Estimates only: a machine-learned model predicted what each named method would give, and no value below is a calculation or measurement. Some random noise has been added.

The surrogate HSE06 hybrid DFT result for the binding energy for neutral defects (> 0 is attractive) of a defect pair of calcium-site bismuth and calcium-site nickel in fluorite calcium fluoride is 1.0 eV.
Applied to Te substituting for Si at the interface that Si3Ge(001) forms with a-Al0.5Ca0.5O0.91N0.23 (remark: an idealized interface; a learned potential made the glass), surrogate r2SCAN meta-GGA gives the interfacial segregation energy (energy at the preferred interface site, taking the semiconductor interior as zero) as -0.89 eV.
For S at a site normally held by Ge placed at the Cr (bcc)-on-Ge(001) interface (remark: an idealized interface), the best-site segregation energy at the surrogate r2SCAN meta-GGA level of theory is -3.0 eV.
Question: For an extra Zr atom between lattice sites where a-Al0.6Nd0.4O1.5 meets Si(001) (remark: an idealized interface; a learned potential made the glass), what is the bulk-to-interface transfer energy (dopant energy at the best interface site minus that in the semiconductor) in surrogate r2SCAN meta-GGA? Answer: -0.6 eV.
Q: What is the surrogate r²SCAN+rVV10 relaxed work of separation for Y2SiO5(-111) coated with Ni(001), with 1.3e15 atoms/cm² of O at the boundary (remark: this method failed a lab check: a work of adhesion's change between two substrates)? A: about 1.27 J m-2.
